These calculated values have been blurred a little, so none is exact.

For a bilayer with CH on top of In2Se3-tet, we find the approximate r2SCAN+rVV10 with HSE06 band edges barrier height for electrons going from In2Se3-tet to CH to be about 2.67 eV.
Approximate r2SCAN+rVV10 with HSE06 band edges puts the barrier height for electrons going from BiI3 to ZrNBr for a bilayer with ZrNBr on top of BiI3 at 0.46 eV.
Q: What is the approximate r2SCAN+rVV10 with HSE06 band edges barrier height for electrons going from WSSe to Mo0.5W0.5Te2 for Mo0.5W0.5Te2 on WSSe? A: -0.1 eV.
The approximate r2SCAN+rVV10 with HSE06 band edges barrier height for electrons going from In2Se3-oct to WTeS for a bilayer with WTeS on top of In2Se3-oct is 0.44 eV.
